Estimates from a network trained on simulations for real and hypothetical materials (not calculations)

ML-r2SCAN+rVV10 run on (1 1 0) B6Ba4O13 surface (I-43m) finished: ionisation energy = 4.59 eV